Estimates, from a fitted model

# ML-estimated energy of formation [eV/atom]; ML-estimated compression modulus [gigapascals]; ML-estimated melting point [K]; ML-estimated modulus of elasticity [GPa]
Sr3In3N5: -0.52, 96, 1564, 130
Li3InN2: -0.49, 89, 1287, 170
KRh2: 0.11, 100, 1257, 90
NbAl0.62Cu1.38: -0.23, 162, 1470, 210
CoCl3: -0.87, 23.1, 515, 35
BiPbNO2: -0.72, 83, 1073, 110
Rb2KLaCl6: -2.43, 16.0, 992, 20
Sn2O3: -1.73, 32.7, 1141, 68